# Values estimated by a neural network for real and hypothetical materials (not simulated directly)

ML-r²SCAN+rVV10 run on rhombohedral Bi(0001) on a cubic ZrB₁₂(111) substrate (remark: this method failed a lab check) finished: W_sep = 1.24 J/m²
ML-r²SCAN+rVV10 run on hexagonal Ru(0001) on a tetragonal AgAlSe₂(103) substrate, coincidence cell 3 (remark: this method failed a lab check) finished: W_sep = 2.05 J/m²
ML-r²SCAN+rVV10 run on tetragonal TiGa₃(112) on a tetragonal Ta₄N₅(100) substrate (remark: this method failed a lab check) finished: W_sep = 2.34 J/m²
ML-r²SCAN+rVV10 run on hexagonal VP(101̄0) on a hexagonal CaAgP(101̄0) substrate (remark: this method failed a lab check) finished: W_sep = 1.78 J/m²
ML-r²SCAN+rVV10 run on Pm-3m SrZrO3(110) on Fd-3m La2Zr2O7(110) (remark: this method failed a lab check) finished: W_sep = 1.22 J/m²
ML-r²SCAN+rVV10 run on α-Mg₃Sb₂(0001) on a tetragonal Sr₂ZnN₂(001) substrate (remark: this method failed a lab check) finished: W_sep = 1.25 J/m²
ML-r²SCAN+rVV10 run on cubic HoTl(110) on a pyrochlore La₂Sn₂O₇(100) substrate (remark: this method failed a lab check) finished: W_sep = 3.22 J/m²
ML-r²SCAN+rVV10 run on cubic Fe(110) on a monoclinic ZnWO₄(010) substrate (remark: this method failed a lab check) finished: W_sep = 1.43 J/m²